Estimates, from a fitted model

For each compound: ML-estimated melting point [kelvins]; ML-estimated bulk modulus [GPa]; ML-estimated Debye temperature θ_D [kelvin]; ML-estimated modulus of rigidity [GPa]
In9Ga8Sm26 1290, 54, 204, 28
Fe3Sn7 1053, 90, 289, 48
Li2S3Ir 1255, 65, 307, 35
Ni0.7905Co0.1395S 1247, 104, 383, 47
BiI0.1Br0.9 (C2/m) 606, 19.9, 109, 7.4
Tm0.8Y0.2 1619, 43.6, 194, 28
Ba26Ag9Pt8 898, 23.4, 126, 9
Ge2Sb 725, 52, 262, 32
LiS4 (I4/mmm) 466, 13.1, 237, 8
Li4CrNBr4 976, 27.8, 254, 18
MgSi 1164, 61, 515, 39
Co0.817Ni0.043Te 1160, 66, 237, 32
TaBaSe3 1577, 48.8, 150, 14
Ni7Si3 1439, 195, 438, 71
Br3OV 392, 10.9, 139, 6.1
N3Sn2 1612, 174, 497, 110
K2SI6 696, 14.0, 118, 6.3
N4I (R-3m) 258, 8.2, 141, 5.0
EuTe0.95S0.05 1878, 40.6, 189, 24
In2Na2KGeF13 981, 34.7, 292, 17
AuDy3O6 2172, 159, 364, 69
Bi3HoNa6O9 1185, 49.6, 300, 28
Zn3Mo5 1762, 197, 426, 90
Fe0.11Cr0.89Se0.963 1317, 64, 239, 24